Rough figures, taken from calculations and perturbed at random

formula, case, functional, transition level above valence band (-1/-2) [eV]
baddeleyite-type hafnium oxide, vacancy–vacancy defect pair (Vac_{O}–Vac_{O}), approximate HSE06, 5.16